Surrogate-model predictions

Crystal  Theory  Remark  Interfacial work of separation [J/m^2]
film of Hf5Ge3(0001) on BaF2(111)  ML-r2SCAN+rVV10  this method failed a lab check: work of separation  1.4
film of Ta2C(0001) on LiCoO2(10-14)  ML-r2SCAN+rVV10  this method failed a lab check: work of separation  3.8
film of ZnF2(100) on CoSb3(110)  ML-r2SCAN+rVV10  -  0.6
film of RuO2(101) on rhombohedral LaAlO3(10-11)  ML-r2SCAN+rVV10  this method failed a lab check: work of separation  1.4
Pnma ThS2(100) on I41/amd Mg2NF(001)  ML-r2SCAN+rVV10  -  0.5
F-43m AlAs(110) on Pnma CaTiO3(010)  ML-r2SCAN+rVV10  -  0.9
film of BaCu2Se2(001) on rhombohedral LaAlO3(11-20)  ML-r2SCAN+rVV10  -  1
P63/mmc PtSb(10-10) on P4/nmm PrOI(001)  ML-r2SCAN+rVV10  this method failed a lab check: work of separation  0.2